Properties predicted by machine learning for known or invented materials (not first-principles results)

Zr3P7Ir3Pd (P-62m) was studied in ML-r²SCAN, where its states at the Fermi level equals 0.34 per eV per atom.
Within ML-r²SCAN, HfCoPdGa (F-43m, #216) is found to have a states at the Fermi level of 0.31 per eV per atom.
Ca5YAg6 (Cmmm, #65) was studied in ML-r²SCAN, where its states at the Fermi level equals 0.8 per eV per atom.
Pd5AuCu6 (C2/m, #12) was studied in ML-r²SCAN, where its states at the Fermi level equals 0.30 per eV per atom.
Ba4Zr2Si27Ag3 (Cmmm) was studied in ML-r²SCAN, where its states at the Fermi level equals 0.23 per eV per atom.
Within ML-r²SCAN, Mg3Zn2Si3Ni2Ir2 (P3m1) is found to have a states at the Fermi level of 0.26 per eV per atom.
Within ML-r²SCAN, ZrGa2Ru (Immm, #71) is found to have a states at the Fermi level of 0.39 per eV per atom.
Within ML-r²SCAN, LaScTa3Si2Pd29 (P4/mmm) is found to have a states at the Fermi level of 0.21 per eV per atom.
Within ML-r²SCAN, Mg3Ir5 (P21/m, #11) is found to have a states at the Fermi level of 0.60 per eV per atom.
Within ML-r²SCAN, Na3Pa3C23 (Cm, #8) is found to have a states at the Fermi level of 0.23 per eV per atom.
Within ML-r²SCAN, SrIr4P4 (I422, #97) is found to have a states at the Fermi level of 0.25 per eV per atom.
Ca3Sc3Ag4Pt14 (I212121, #24) was studied in ML-r²SCAN, where its states at the Fermi level equals 0.50 per eV per atom.
Within ML-r²SCAN, Y4NiPt3 (Pm) is found to have a states at the Fermi level of 0.64 per eV per atom.
Within ML-r²SCAN, Ca2ZnIr2Hf3 (Cm, #8) is found to have a states at the Fermi level of 0.68 per eV per atom.
Ba2RhAg (Amm2, #38) was studied in ML-r²SCAN, where its states at the Fermi level equals 0.21 per eV per atom.
La3PtAg2 (P4/mmm, #123) was studied in ML-r²SCAN, where its states at the Fermi level equals 0.9 per eV per atom.
SrCu2As2 (P4/nmm, #129) was studied in ML-r²SCAN, where its states at the Fermi level equals 0.33 per eV per atom.
WMn2Zn (Fm-3m, #225) was studied in ML-r²SCAN, where its states at the Fermi level equals 0.56 per eV per atom.
Within ML-r2SCAN+rVV10, Sn6IrO2 (C2/m, #12) is found to have a states at the Fermi level of 0.21 per eV per atom.
Within ML-r²SCAN, U4Al40MoRh (F-43m, #216) is found to have a states at the Fermi level of 0.42 per eV per atom.
Within ML-r²SCAN, ScLi2Zn9 (R-3m, #166) is found to have a states at the Fermi level of 0.30 per eV per atom.
CaLaPd5Ge2 (P4/mmm, #123) was studied in ML-r²SCAN, where its states at the Fermi level equals 0.43 per eV per atom.
Co5Sn3 (C2/c, #15) was studied in ML-r²SCAN, where its states at the Fermi level equals 0.54 per eV per atom.
Mg6Bi5Au (Cmmm) was studied in ML-r²SCAN, where its states at the Fermi level equals 0.37 per eV per atom.
Within ML-r²SCAN, Pm3Tm (P63/mmc, #194) is found to have a states at the Fermi level of 1.2 per eV per atom.
Within ML-r²SCAN, Y5In9N13 (P3m1, #156) is found to have a states at the Fermi level of 0.08 per eV per atom.
Within ML-r²SCAN, ScPt (Cmcm, #63) is found to have a states at the Fermi level of 0.58 per eV per atom.
Within ML-r²SCAN, TiZn2Rh (P4/mmm, #123) is found to have a states at the Fermi level of 0.50 per eV per atom.
Within ML-r²SCAN, AlSi7Ni21C3 (C2/m, #12) is found to have a states at the Fermi level of 0.41 per eV per atom.
Within ML-r²SCAN, Mg2Sc4Ni2Sn6Pd (I4/mmm, #139) is found to have a states at the Fermi level of 0.48 per eV per atom.
HfFeCo4ReGe (Pmma) was studied in ML-r²SCAN, where its states at the Fermi level equals 0.43 per eV per atom.
Within ML-r²SCAN, Ti23S25 (Pm, #6) is found to have a states at the Fermi level of 0.36 per eV per atom.